ML-DFT (r2SCAN) gives K₄Ta₃NbO₁₂ (R3̄m, rhombohedral) a Poisson ratio of 0.237. ML-r2SCAN+rVV10 gives Sr₅SiSn₃S₁₁O₂ (P2₁/m, monoclinic) an elastic constant C12 of 25 GPa. ML-r2SCAN+rVV10 predicts that the (111) surface of Pa2VS6 (C2/m) (from the bulk band edges) has an electron affinity of 4.98 eV. ML-r2SCAN+U predicts that SrCr₂O₄ (P2₁/m, monoclinic) has a site magnetic moment (max.) of 2.47 μB. ML-r2SCAN with HSE06 band edges predicts that 3C-SiC(110) covered by YCu₅ (remark: this method failed a lab check) has a Schottky barrier height for holes of 1.60 eV. ML-r2SCAN+SOC gives Si₂H₅Cl (R3̄c, rhombohedral) a spin-splitting energy ΔE (VB) of 0.00 meV. ML-DFT (r2SCAN) gives CaLu₁₂TlIO₂₁ (C2/m, monoclinic) an atomisation energy per atom of 6.66 eV per atom. ML-r2SCAN+U gives CrTi3Sb2(PO4)6 (P1) a Debye temp. of 492 K. ML-r2SCAN+rVV10 predicts that BaC₃ (P6₃/mmc, hexagonal) has a density of states at the Fermi energy of 0.323 per eV per atom. ML-r2SCAN+rVV10 gives Ca₂MgPAs (Cmc2₁, orthorhombic) a vibrational contribution to the free energy at 600 K of -131 meV atom⁻¹. ML-DFT (r2SCAN) gives PtAg₄Mg (C2/m, monoclinic) a ρλ of 11.0 ×10⁻¹⁶ Ω m². ML-hybrid DFT (HSE06) gives Ba4Pd4O11 (Pm) a predicted E_g^dir (with SOC) of 2.01 eV. ML-r2SCAN+rVV10 gives LaTlTeS (Cc) a predicted minimum vertical gap between the valence and conduction bands of 1.88 eV. ML-DFT (r2SCAN) predicts that Zr2Pt2GaBi (I-42d) has an optical birefringence of 0.013. ML-DFT (r2SCAN) gives ScNiAs (P2₁3, cubic) a calculated density of 6.14 g cm⁻³. ML-DFT (r2SCAN) predicts that Sc₂CuAg₃ (P4mm, tetragonal) has a ρλ along the most favorable axis of 15.4 ×10⁻¹⁶ Ω m². ML-DFT (r2SCAN) gives RaNi₁₃ (Fm3̄c, cubic) a spin polarization at the Fermi level of -73 %. ML-hybrid DFT (HSE06) predicts that MgTl₂Pt₃Se₅ (Fmmm, orthorhombic) has an optical birefringence of 0.187. ML-DFT (r2SCAN) gives RbKPbF₆ (P3̄1c, trigonal) (at 300 K) a median relaxation time of heat-carrying phonons of 4.6 ps. ML-r2SCAN+rVV10 shifted to the HSE06 gap predicts that H₁₈C₁₆SeN₂O₆F₄ (P2₁, monoclinic) has a n(0) of 1.68. ML-DFT (r2SCAN) predicts that Mg4NiPtIn2 (P-6m2) has a spectral width of the indefinite-permittivity range of 0.004 eV. ML-DFT (r2SCAN) gives Mg₂Hf₃O₈ (C2/m, monoclinic) a universal elastic anisotropy index of 3.4. ML-hybrid DFT (HSE06) predicts that K₃YAc₂O₆ (C2/m, monoclinic) has an electronic dipole polarizability of 22.5 Å³ per formula unit. ML-r2SCAN shifted to the HSE06 gap gives KNa₄Ca₄V₄O₁₆F (I4̄, tetragonal) a direct absorption edge (α = 10 μm⁻¹) of 5.64 eV.